Within ML-r2SCAN+U, with HSE06's ε∞, Sr3Fe3SbSi2O14 (space group #150) is found to have a static dielectric constant of 14.8.
Within ML-DFT (r2SCAN), BONH2 (space group Cc) is found to have a static dielectric constant of 5.60.
YCuO3 (space group #167) was studied in ML-PBEsol+U, where its static dielectric constant equals 52.4.
Ag2MgSiSe3S (space group #1) was studied in ML-r2SCAN and r2SCAN+rVV10, where its static dielectric constant equals 8.4.
MgScTaO5 (space group P21/c) was studied in ML-r2SCAN+U and HSE06, where its static dielectric constant equals 15.6.
K3CoH5 (space group I4/mcm) was studied in ML-r2SCAN and HSE06, where its static dielectric constant equals 7.4.
cesium chromium triiodide (CsCrI3) (space group #194) was studied in ML-r2SCAN+U+rVV10 and HSE06, where its static dielectric constant equals 7.8.
Within ML-r2SCAN and r2SCAN+rVV10, Mg2In2Te5 (space group #164) is found to have a static dielectric constant of 14.6.
ZrMo8O26 (space group #2) was studied in ML-PBEsol+U, where its static dielectric constant equals 44.1.
CoSi3P3 (space group #8) was studied in ML-DFT (r2SCAN), where its static dielectric constant equals 19.4.
Li4CrSbO6 (space group #32) was studied in ML-r2SCAN+U, with HSE06's ε∞, where its static dielectric constant equals 10.5.
Within ML-DFT (r2SCAN), C19H15FeNO3 (space group #2) is found to have a static dielectric constant of 4.13.
FeCl2 (space group C2/m) was studied in ML-r2SCAN+U+rVV10 and HSE06, where its static dielectric constant equals 6.10.
Within ML-r2SCAN+U and HSE06, PtTiSF6 (space group C2221) is found to have a static dielectric constant of 7.3.
Within ML-DFT (r2SCAN), Y2Zr2Ga4CuO14 (space group #36) is found to have a static dielectric constant of 17.2.
LaLiP2O7 (space group #126) was studied in ML-r2SCAN+U and HSE06, where its static dielectric constant equals 7.8.
Within ML-DFT (r2SCAN), AlSnNbO6 (space group #102) is found to have a static dielectric constant of 21.5.
Within ML-DFT (r2SCAN), C12H22BN (space group #4) is found to have a static dielectric constant of 3.62.
Within ML-r2SCAN and r2SCAN+rVV10, Lu6MgTi4O18 (space group #1) is found to have a static dielectric constant of 22.4.
Within ML-r2SCAN and HSE06, In3Mo2S7 (space group #174) is found to have a static dielectric constant of 12.3.
Within ML-r2SCANh, Ag2GaBSe4 (space group #82) is found to have a static dielectric constant of 9.8.
SSiO4 (space group I41/a) was studied in ML-r2SCAN+U and HSE06, where its static dielectric constant equals 5.31.
Ca2MnTa2O8 (space group C2/c) was studied in ML-r2SCAN+U, with HSE06's ε∞, where its static dielectric constant equals 17.0.
Within ML-r2SCAN+U and HSE06, AgCoAsO4 (space group #82) is found to have a static dielectric constant of 7.2.
Pd3SnO8 (space group #12) was studied in ML-r2SCAN and HSE06, where its static dielectric constant equals 11.3.
Within ML-DFT (r2SCAN), NaLa2NbO6 (space group #14) is found to have a static dielectric constant of 28.9.
Within ML-r2SCAN and r2SCAN+rVV10, RaCa3S4 (space group P63/mmc) is found to have a static dielectric constant of 11.7.
RbInHfO4 (space group P21/m) was studied in ML-r2SCANh, where its static dielectric constant equals 10.7.
Cu2CoF6 (space group #9) was studied in ML-r2SCAN+U and HSE06, where its static dielectric constant equals 6.34.
RbMgO2 (space group #2) was studied in ML-r2SCAN+U and HSE06, where its static dielectric constant equals 7.0.
Within ML-DFT (r2SCAN), AlCrO3 (space group P321) is found to have a static dielectric constant of 10.7.
Within ML-r2SCAN+U+rVV10, with HSE06's ε∞, NiCoO3 (space group P-1) is found to have a static dielectric constant of 12.9.